Estimates only: a machine-learned model predicted what each named method would give, and no value below is a calculation or measurement. Some random noise has been added.

The ML-predicted DFT-r2SCAN interfacial segregation energy (energy at the preferred interface site, taking the semiconductor interior as zero) for Sb on a host lattice site at the Ge(111) face beneath a layer of Ir$_{2}$Si (Co2Si type) (remark: an idealized interface) is -1.29 eV.
Turning to an interface between Sc$_{0.8}$Y$_{0.2}$O$_{1.5}$ and Si(001) containing N on the Si sublattice (remark: an idealized interface; a learned potential made the glass), the ML-predicted DFT-r2SCAN best-site segregation energy (interface minus semiconductor interior) amounts to -1.38 eV.
At the ML-predicted DFT-HSE06 level, the E_bind (> 0 is attractive) for neutral pair from neutral constituents for a F–N defect pair (F_{O}–N_{O}) in anatase TiO2 is about 2.8 eV.
Next is the interface between Ag(001) and rock salt-type TiN(110) containing 1.1e15 atoms/cm² of N (remark: not checked against measurements), where ML-predicted DFT-r2SCAN puts the relaxed separation energy per unit area at about 1.2 J m⁻².
For a single Sn atom replacing Ge placed at the NiGe-on-Ge(111) interface (remark: an idealized interface), the interfacial segregation energy expected from ML-predicted DFT-r2SCAN is about -0.25 eV.
Q: What is the ML-predicted DFT-r2SCAN interfacial segregation energy for the MgIn (relaxed from COD 1538230)/Si(001) interface with one vanadium atom in an interstitial position (remark: an idealized interface)? A: -1.09 eV.
The entry for the Bi_In–Cu_In complex in bixbyite indium oxide (Ia-3, No. 206) records the ML-predicted DFT-HSE06 E_b (> 0 is attractive) for neutral defects as 1.96 eV.
In this work, the attachment energy (one extra neutral interstitial joining a neutral cluster, positive if bound) for interstitial Nb trapped by a complex of one vacancy and three Ga on adjoining lattice sites in germanium at the ML-predicted DFT-HSE06 level is about 2.8 eV.
Within the ML-predicted DFT-r2SCAN approximation, the interface segregation energy for the Te-on-Si substitution placed at the ZrSi$_{2}$ (C49)-on-Si(110) interface (remark: an idealized interface) takes the value -2.3 eV.
In ML-predicted DFT-HSE06, the binding energy (positive if they attract) (between neutral defects) associated with interstitial Mo next to interstitial Zn in diamond cubic Si (Fd-3m) is 0.7 eV.
Checked the ML-predicted DFT-r2SCAN segregation energy (minimum dopant energy over interface sites minus its energy within the semiconductor) for Ru at an interstitial site at the interface of Si(110) with an overlayer of V (remark: an idealized interface) and got -2.9 eV.
In this work, the dopant segregation energy (best interface site relative to the semiconductor interior, negative if the interface is preferred) for interstitial Zn at an interface site in the Ni$_{3}$Ge (Cu3Au type)/Si(110) stack (remark: an idealized interface) at the ML-predicted DFT-r2SCAN level is -2.5 eV.
Result for the Ca(111)/Al-terminated 211 MAX-type V$_{2}$AlC(0001) interface after the addition of 4.3 atoms/nm² of O (remark: not checked against measurements), ML-predicted DFT-r2SCAN level, relaxed separation work: about 1.3 J m⁻².
This section concerns the Mn_i defect at the interface between Ni$_{2}$Ga$_{3}$ and Si(110) (remark: an idealized interface), whose interface segregation energy (referenced to the dopant inside the semiconductor, negative if the best interface site attracts it) in ML-predicted DFT-r2SCAN is -1.9 eV.
The interface segregation energy obtained with ML-predicted DFT-r2SCAN for the Nb$_{3}$Ir (relaxed from COD 4124664)/Si(111) heterointerface hosting Te at a site normally held by Si (remark: an idealized interface) is about -1.7 eV.
We report the ML-predicted DFT-HSE06 binding energy (positive if they attract) (between neutral defects) for fluorine at the sulfur position next to hafnium at the molybdenum position in 2H-MoS$_{2}$ (#194) as 1.7 eV.
